Neural-network predictions for real and hypothetical materials (not simulated directly).

formula, space group, system, method, remark, result
Ca₈ZnIn₂AuN₄, "Amm2, No. 38", -, ML-r2SCAN, -, plasma frequency 2.53 eV
WNiGe₂, "Cmcm, No. 63", (021)-oriented surface, ML-r2SCAN, -, work function 4.69 eV
amorphous Si44H36N11C9 at 2.279 g/cm³, -, -, ML-r²SCAN+rVV10, a learned potential made the glass, formation energy -0.08 eV/atom
Mn in Cu at 700 K, -, -, ML-r2SCAN, -, free energy of segregation to grain boundaries -0.23 eV
BaPoO₃, "P2₁/m, No. 11", -, ML-r2SCAN, -, bulk modulus 51.5 GPa
Ca₅As₂, "C2/c, No. 15", -, ML-r²SCAN+rVV10, -, plasma frequency 1.01 eV
Fm-3m InTe(100) on I-42d CuBSe2(101), -, -, ML-r²SCAN+rVV10 with HSE06 band edges, this method failed a lab check, electron barrier 1.72 eV
Ag₅Au₆Ge, "Immm, No. 71", -, ML-r2SCAN, -, plasma frequency 6.03 eV
Ni₂HfO₅, "P1, No. 1", -, ML-r²SCAN+U, -, electron effective mass 3.0 electron masses
BaZn2BO3F3, R-3c, "(10-14) surface, from the bulk band edges", ML-HSE06, -, ionization energy 7.87 eV
Ca₂LaAl₆, "P6/mmm, No. 191", (101̄1)-oriented surface, ML-r2SCAN, -, work function 3.44 eV
amorphous Cu56Al32Y7Hf5 oxide, -, -, ML-r²SCAN+rVV10, a learned potential made the glass, formation energy -2.33 eV/atom
non-crystalline Al₂₆Y₁₀.₄Ca₆.₉O₄₇N₉.₆, -, -, ML-r²SCAN+rVV10, a learned potential made the glass, Young's modulus 122 GPa
HfIr₃ on an AlP(001) substrate, -, -, ML-r2SCAN, -, interface energy 0.68 J/m²
HfCu4Sn, F-43m, (210) surface, ML-r2SCAN, -, surface energy 1.44 J/m²
non-crystalline Nb-Bi-Si-O (cation ratio Nb:Bi:Si = 70:20:10), -, -, ML-r2SCAN, a learned potential made the glass, static dielectric constant 22.2
MOF-76 (C₉H₃DyO₆), -, "(110)-oriented surface, from the bulk band edges", ML-r²SCAN+rVV10, 4f levels left out, ionization energy 6.90 eV
Y10Pb3Sn3, P-62m, -, ML-r2SCAN, -, plasma frequency 1.47 eV
non-crystalline W-In-Si-Sn-O (cation ratio W:In:Si:Sn = 42:36:13:9), -, -, ML-r²SCAN+rVV10, a learned potential made the glass, density 5.95 g/cm³
OsGe₂ (osmium digermanide), "Pnnm, No. 58", -, ML-G0W0 with spin-orbit coupling, -, estimated band gap 0.70 eV
Nd₇Sc₇Nb₂SnO₂₈, "P1, No. 1", -, "ML-r²SCAN, quasi-harmonic to first order", -, mean linear thermal expansion at 300 K by r2SCAN 8.1 10⁻⁶/K
amorphous HfSiO₄/crystalline Ta₃ZrN₄ interface, -, -, ML-r2SCAN, a learned potential made the glass, unrelaxed work of separation 0.70 J/m²
MnNiSb₂, "P3̄m1, No. 164", (011̄2)-oriented surface, ML-r2SCAN, -, work function 4.58 eV
WN₂ (tungsten dinitride), "Fd3̄m, No. 227", for T = 300 K, ML-r2SCAN, -, isotopically pure lattice thermal conductivity 8.3 W/(m K)